Surrogate-model predictions

Within ML-predicted HSE06, a defect pair of the beryllium interstitial and a nitrogen dopant on a silicon site (Be_{i}–N_{Si}) in 4H-silicon carbide is found to have a pairing energy for neutral defects (isolated defects minus complex) of 2.34 eV.
Within estimated HSE06, a defect pair of a barium dopant on a zirconium site and a boron dopant on a zirconium site (Ba_{Zr}–B_{Zr}) in ordered Hf0.5Zr0.5O2 (Pc) (an ordered alloy) is found to have a pairing energy for neutral defects (isolated defects minus complex) of 1.94 eV.
Within ML-predicted HSE06, a defect pair of a silicon dopant on a hafnium site and a manganese dopant on a hafnium site (Si_{Hf}–Mn_{Hf}) in monoclinic hafnium oxide is found to have a pairing energy for E_F = E_v + E_g/2 (isolated defects minus complex) of 0.53 eV.
Within ML-estimated HSE06, a defect pair of a titanium dopant on a zirconium site and a potassium dopant on a zirconium site (Ti_{Zr}–K_{Zr}) in m-zirconia is found to have a pairing energy for (K_{Zr}-Ti_{Zr}) (q = -1) from K_{Zr} (q = -1) + Ti_{Zr} (q = 0) (isolated defects minus complex) of 1.01 eV.
A defect pair of an aluminum interstitial and a barium dopant on an aluminum site (Al_{i}–Ba_{Al}) in 2H-aluminum nitride was studied in ML-estimated HSE06, where its pairing energy for neutral defects (isolated defects minus complex) equals 4.93 eV.
A defect pair of the manganese interstitial and zinc at a substitutional site (Mn_{i}–Zn_{Si}) in silicon-I was studied in estimated HSE06, where its pairing energy for (Zn_{Si}-Mn_{i}) (q = +1) from Zn_{Si} (q = -1) + Mn_{i} (q = +2) (isolated defects minus complex) equals 2.03 eV.
A defect pair of the sodium interstitial and an oxygen vacancy (Na_{i}–V_{O}) in low quartz (silica) was studied in ML-predicted HSE06, where its pairing energy for n-type limit, E_F = E_c (isolated defects minus complex) equals 0.93 eV.
A defect pair of a zirconium dopant on a titanium site and an aluminum dopant on a titanium site (Zr_{Ti}–Al_{Ti}) in tetragonal strontium titanate was studied in ML-estimated HSE06, where its pairing energy for (Al_{Ti}-Zr_{Ti}) (q = -1) from Al_{Ti} (q = -1) + Zr_{Ti} (q = 0) (isolated defects minus complex) equals -0.12 eV.